{"compound": "PuPSe4", "space_group": "#2", "method": "ML-r²SCAN+rVV10", "conduction-band effective mass [m_e]": 7.1}
{"compound": "NiLi2P2S6", "space_group": "#149", "method": "ML-HSE", "clamped-ion dielectric permittivity ε(∞)": 5.39}
{"compound": "KNbO3/PbTiO3 on PbSnO3(001)", "method": "an ML model of a dielectric-dependent hybrid + SOC", "remark": "this method failed a lab check", "CBO (PbTiO3 relative to KNbO3) [eV]": 0.35}
{"compound": "PbGe(AsO4)2", "space_group": "C2/c", "system": "(111) surface, from the bulk band edges", "method": "ML-r²SCAN", "E_vac − E_VBM [eV]": 8.04}
{"compound": "Cmcm HfGe2(001) on P63/mmc GaS(0001)", "method": "ML-r²SCAN+rVV10 with HSE06 band edges", "remark": "this method failed a lab check", "Schottky barrier Φ_n [eV]": 0.36}
{"compound": "amorphous Ta54As46 oxide", "method": "ML-HSE", "remark": "a learned potential made the glass", "predicted bandgap energy with band tails included [eV]": 4.61}
{"compound": "BiGaxSc1−xO3 (x = 0.75)/CaxPb1−xSnO3 (x = 0.5) heterojunction on LaAl0.75Ga0.25O3(001)", "method": "an ML model of a dielectric-dependent hybrid + SOC", "remark": "this method failed a lab check", "VBO (BiGa0.75Sc0.25O3 relative to Ca0.5Pb0.5SnO3) [eV]": 0.08}
{"compound": "Zr4AsTe5", "space_group": "C2/m", "system": "(30-2) surface", "method": "ML-r²SCAN", "surface energy γ [J m⁻²]": 0.37}
{"compound": "Cr2Sn", "space_group": "#194", "system": "pair of Sn_Cr and Cr_Sn antisite defects, charge: 0", "method": "ML-r²SCAN", "defect formation energy E_form of a closely spaced antisite pair [eV]": 1.42}
{"compound": "Ho4PtSi3", "space_group": "Pmm2", "system": "Pt migration by the interstitial mechanism, path: the easiest", "method": "ML-r²SCAN on a learned potential's paths", "barrier height for migration [eV]": 0.94}
{"compound": "PdHg2Zn2TlF16", "space_group": "#129", "method": "ML-r²SCAN", "formation energy per atom [eV/atom]": -1.80}
{"compound": "Zn5TeS4", "space_group": "#82", "system": "hydrogen interstitial defect (H_i), Δμ at the growth limit of lowest defect ΔH_f", "method": "ML-r²SCAN with HSE06 band edges", "remark": "further charges may be stable", "formation energy ΔE_f with the Fermi level at the center of the bandgap [eV]": 2.06}
{"compound": "Cd2SeTe(001)–Zr3Si2 interface", "method": "ML-r²SCAN", "interface energy per unit area [J m⁻²]": -0.05}
{"compound": "NdCu3SiTe2PtS4", "space_group": "#4", "system": "migration of the copper vacancy, ion charge: 1, path: the easiest", "method": "ML-r²SCAN on a learned potential's paths", "barrier height for migration [eV]": 0.49}
{"compound": "In0.1875Al0.125Ga0.6875As0.875Sb0.125/Al0.6875Ga0.3125As0.9375P0.0625 heterojunction on InP(001)", "method": "ML-HSE06 + SOC", "remark": "this method failed a lab check", "CBO (Al0.6875Ga0.3125As0.9375P0.0625 relative to In0.1875Al0.125Ga0.6875As0.875Sb0.125) [eV]": 0.44}
{"compound": "Ca2BaO3 (001) surface", "space_group": "#71", "system": "from the bulk band edges", "method": "ML-HSE", "E_vac − E_VBM [eV]": 4.06}
{"compound": "TlCoF6", "space_group": "#2", "method": "ML-r²SCAN+U+rVV10 and HSE06", "clamped-ion dielectric permittivity ε(∞)": 2.83}
{"compound": "Cd2Ca", "space_group": "#191", "method": "ML-r²SCAN, quasi-harmonic to first order", "r²SCAN orientation-averaged coefficient of linear thermal expansion at room temperature [ppm/°C]": 20.3}
{"compound": "Ca4Pr4SbTe4N3", "space_group": "Cmcm", "system": "at 300 K", "method": "ML-r²SCAN+rVV10", "monoisotopic lattice thermal conductivity [W/(m·K)]": 2.52}
{"compound": "MnRu2Si (331) surface", "space_group": "#225", "method": "ML-r²SCAN", "workfunction [eV]": 4.51}
{"compound": "Tl5Nb4Se8", "space_group": "R3m", "system": "(10-11) surface", "method": "ML-r²SCAN+rVV10", "workfunction [eV]": 4.09}
{"compound": "P42/mnm Ti2N(110) on P63/mmc Ti2AlN(0001)", "method": "ML-r²SCAN+rVV10", "remark": "this method failed a lab check", "interfacial work of separation [J m⁻²]": 3.95}
{"compound": "sodium tetrasilicate (Na2Si4O9)", "space_group": "#176", "method": "ML-r²SCAN and r²SCAN+rVV10", "static relative permittivity": 6.6}
{"compound": "Hf2Pd9Te", "space_group": "P4/mmm", "method": "ML-r²SCAN", "formation energy per atom [eV/atom]": -0.65}
{"compound": "Ca2Sr3O5 (201) surface", "space_group": "#65", "method": "ML-r²SCAN", "E_vac − E_VBM [eV]": 3.79}
{"compound": "a-SiO2/W3Fe interface", "method": "ML-r²SCAN", "remark": "a learned potential made the glass; this method failed a lab check", "effective work function [eV]": 4.22}
{"compound": "LaMg11Cd", "space_group": "C2/m", "method": "ML-r²SCAN", "predicted E_gap [eV]": 0.00}
{"compound": "V4Mo4Cr", "space_group": "I4/mmm", "method": "ML-r²SCAN, quasi-harmonic to first order", "r²SCAN orientation-averaged coefficient of linear thermal expansion at room temperature [ppm/°C]": 6.5}
{"compound": "glassy Si0.69La0.21Sr0.1O1.8", "method": "ML-r²SCAN", "remark": "a learned potential made the glass", "static relative permittivity": 8.7}
{"compound": "ZnBeSe2", "space_group": "Pmc21", "system": "(110) surface, from the bulk band edges", "method": "ML-r²SCAN+rVV10", "E_vac − E_VBM [eV]": 5.94}
{"compound": "Ga3Al2YbSe8", "space_group": "#215", "system": "temperature: 300", "method": "ML-r²SCAN+rVV10", "average lattice thermal conductivity κ_L at room temperature without isotope scattering (Boltzmann transport equation, r2SCAN) [W/(m·K)]": 2.07}
{"compound": "glassy Al0.4Lu0.36La0.24Ox", "method": "ML-r²SCAN+rVV10", "remark": "a learned potential made the glass", "modulus of elasticity [GPa]": 106}